Machine-learning estimates for possibly hypothetical materials (not simulated directly).

AlEr<sub>3</sub>S<sub>6</sub>(021) surface in Cmc2<sub>1</sub> was studied in ML-r²SCAN, where its γ<sub>surf</sub> equals 0.67 J/m². The (111) surface of CoNi2InB in P4/mmm was studied in ML-r²SCAN, where its γ<sub>surf</sub> equals 1.72 J/m².